Surrogate-model predictions

estimated r²SCAN+rVV10 gives Li(110)/rhombohedral trifluoride-structured AlF3(11−20) (remark: this method failed a lab check: a work of adhesion's change between two substrates) an interfacial work of separation of 0.98 J m-2.